Estimates, from a fitted model

For each compound: ML-estimated highest zone-center phonon frequency [cm⁻¹]; ML-estimated thermal conductivity κ [W/(m K)]; ML-estimated mean atomic volume [Å³]; ML-estimated volume modulus [GPa]; ML-estimated melting point [K]
cesium antimonide (Cs₂Sb₃) is 194 0.72 46 12.3 839
SmMnSe3 is 229 1.08 23 65 1480
SnSe3 is 253 1.53 26 27.1 851
Cs₀.₈₃Fe₁.₆₇Sb₀.₀₅Se₂ is 309 1.15 27 20.8 1159
RbAgC2N2 is 2209 1.21 25 14.6 507
triclinic P₂W₃O₁₁ [P-1, No. 2] is 1103 9.1 12.5 89 1412
aluminum cobalt oxide (AlCoO₃) is 743 11.4 8.6 237 1918
scandium titanium zinc oxide (Sc₂Ti₃Zn₂O₁₁) is 769 3.39 11.3 159 1794
PdAlScRb₂F₁₂ is 686 1.37 14.8 35.7 922
Y3AlGe3Ir10 is 341 6.3 16.2 217 1962
CsF₁₂KP₂ is 869 1.09 16.0 12.1 462
Sb₁.₉₄Cr₀.₀₆Te₃ is 169 1.13 32 35.3 851
yttrium lithium tantalum oxide (Y₂LiTaO₆) is 764 2.61 12.0 122 2195
BeAl1.9917Ta0.002Nb0.0047Fe0.0016O4 is 894 29.5 8.1 240 2181
monoclinic bismuth chloride (BiCl) [C2/m, No. 12] is 181 1.18 31 20.2 588
lanthanum vanadium molybdenum oxide (LaVMoO₇) is 996 2.06 14.4 65 1364